Values estimated by a neural network:

With ML-DFT-r2SCAN, we obtain for a-Si0.53Y0.26Hf0.11Zr0.1O1.87 (remark: a learned potential made the glass) a low-frequency dielectric constant of 10.0.
Calculations on a-Si0.96Lu0.04O1.98 with ML-DFT-r2SCAN (remark: a learned potential made the glass) yield a low-frequency dielectric constant of 4.08.
Calculations on amorphous Si53Ga17Al30 with ML-DFT-r2SCAN (remark: a learned potential made the glass) yield a low-frequency dielectric constant of 15.9.
Calculations on amorphous Hf53Al26Si21 oxide with ML-DFT-r2SCAN (remark: a learned potential made the glass) yield a low-frequency dielectric constant of 12.4.
With ML-DFT-r2SCAN, we obtain for a-Ge31S46Sb14Te9 (remark: a learned potential made the glass) a low-frequency dielectric constant of 17.5.
Calculations on a-Al0.82Zr0.1Ga0.08OxNy (N/(N+O) = 0.32) with ML-DFT-r2SCAN (remark: a learned potential made the glass) yield a low-frequency dielectric constant of 11.0.
With ML-DFT-r2SCAN, we obtain for amorphous As26Ge11Te48In15 (remark: a learned potential made the glass) a low-frequency dielectric constant of 22.9.
Calculations on a-Si0.56Ca0.44OxNy (N/(N+O) = 0.35) with ML-DFT-r2SCAN (remark: a learned potential made the glass) yield a low-frequency dielectric constant of 10.3.
Calculations on a-As44Ge24Nb26Se6 with ML-DFT-r2SCAN (remark: a learned potential made the glass) yield a low-frequency dielectric constant of 18.8.
Calculations on a-Ge42S45Si13 with ML-DFT-r2SCAN (remark: a learned potential made the glass) yield a low-frequency dielectric constant of 13.8.
Calculations on a-B57Hf8O35 (2.369 g/cc) with ML-DFT-r2SCAN (remark: a learned potential made the glass) yield a low-frequency dielectric constant of 12.6.
With ML-DFT-r2SCAN, we obtain for amorphous Si88La7Ba3B2 oxynitride with 22% N (remark: a learned potential made the glass) a low-frequency dielectric constant of 6.41.
With ML-DFT-r2SCAN, we obtain for a-Zr0.57Nb0.26B0.17O2.045 (remark: a learned potential made the glass) a low-frequency dielectric constant of 20.2.
Calculations on a-Al0.58Nb0.3La0.12O1.8 with ML-DFT-r2SCAN (remark: a learned potential made the glass) yield a low-frequency dielectric constant of 14.8.
Calculations on a-Zr0.41Al0.31Sc0.28OxNy (N/(N+O) = 0.28) with ML-DFT-r2SCAN (remark: a learned potential made the glass) yield a low-frequency dielectric constant of 20.4.
Calculations on a-Sn0.57In0.24Si0.19O1.88 with ML-DFT-r2SCAN (remark: a learned potential made the glass) yield a low-frequency dielectric constant of 12.9.
Calculations on a-Al0.76Si0.24OxNy (N/(N+O) = 0.14) with ML-DFT-r2SCAN (remark: a learned potential made the glass) yield a low-frequency dielectric constant of 7.9.
Calculations on a-Bi6Ge57Se37 with ML-DFT-r2SCAN (remark: a learned potential made the glass) yield a low-frequency dielectric constant of 23.3.
With ML-DFT-r2SCAN, we obtain for amorphous Ti33Zr28Hf23Y16 oxide (remark: a learned potential made the glass) a low-frequency dielectric constant of 23.2.
Calculations on amorphous Al75La25 oxide with ML-DFT-r2SCAN (remark: a learned potential made the glass) yield a low-frequency dielectric constant of 12.8.
Calculations on a-Si0.64B0.36OxNy (N/(N+O) = 0.25) with ML-DFT-r2SCAN (remark: a learned potential made the glass) yield a low-frequency dielectric constant of 4.40.
With ML-DFT-r2SCAN, we obtain for amorphous La73Ta25B2 oxynitride with 62% N (remark: a learned potential made the glass) a low-frequency dielectric constant of 26.8.
Calculations on amorphous Si66Y26Al8 oxide with ML-DFT-r2SCAN (remark: a learned potential made the glass) yield a low-frequency dielectric constant of 7.29.
Calculations on amorphous Al–Hf–Si–Y–O (21.7 at.% Al, 8.2 at.% Hf, 4.5 at.% Si, 3 at.% Y and 62.5 at.% O) with ML-DFT-r2SCAN (remark: a learned potential made the glass) yield a low-frequency dielectric constant of 10.8.
With ML-DFT-r2SCAN, we obtain for a-Si0.55In0.37Ti0.08O1.815 (remark: a learned potential made the glass) a low-frequency dielectric constant of 8.5.
With ML-DFT-r2SCAN, we obtain for a-Si0.5K0.27Na0.23O1.25 (remark: a learned potential made the glass) a low-frequency dielectric constant of 6.15.
With ML-DFT-r2SCAN, we obtain for a-In0.49Si0.28Ge0.23O1.755 (remark: a learned potential made the glass) a low-frequency dielectric constant of 10.2.
With ML-DFT-r2SCAN, we obtain for a-Ti0.67Pb0.21Sc0.12O1.73 (remark: a learned potential made the glass) a low-frequency dielectric constant of 28.9.
Calculations on a-Ge35Sb24Te41 with ML-DFT-r2SCAN (remark: a learned potential made the glass) yield a low-frequency dielectric constant of 37.0.
With ML-DFT-r2SCAN, we obtain for a-Ge22P10Sb6Se62 (remark: a learned potential made the glass) a low-frequency dielectric constant of 10.5.
With ML-DFT-r2SCAN, we obtain for amorphous In62Sn38 oxide (remark: a learned potential made the glass) a low-frequency dielectric constant of 15.7.
With ML-DFT-r2SCAN, we obtain for amorphous Zr–Si–Al–O (17.7 at.% Zr, 12.6 at.% Si, 3.7 at.% Al and 66 at.% O) (remark: a learned potential made the glass) a low-frequency dielectric constant of 12.3.